According to ML-r2SCAN, Ti<sub>2</sub>CrPt (P4/mmm) has a plasmonic FOM (−Re ε/Im ε) at 633 nm of 0.0.